crystal  functional  remark  work of separation [J m-2]
V(110)–KBr(001) (rock salt type) interface  ML-r²SCAN+rVV10  this method failed a lab check  0.50
Rh(111)–TaN(110) (rock salt structure) interface  ML-r²SCAN+rVV10  this method failed a lab check  4.85
Rh(111)–CdF2(111) (fluorite type) interface  ML-r²SCAN+rVV10  this method failed a lab check  0.91
AgMg(110)–LaB6(111) (calcium hexaboride type) interface  ML-r²SCAN+rVV10  this method failed a lab check  1.37
Al(111)–GaPO4(01−12) (berlinite type) interface  ML-r²SCAN+rVV10  this method failed a lab check  0.99
Ir(001)–NbB(111) (CrB type) interface  ML-r²SCAN+rVV10  this method failed a lab check  5.62
Pb(111)–BeAl2O4(100) (olivine type) interface  ML-r²SCAN+rVV10  this method failed a lab check  0.90
Rh(111)–Al-terminated AlB2(0001) (aluminium diboride type) interface  ML-r²SCAN+rVV10  this method failed a lab check  4.68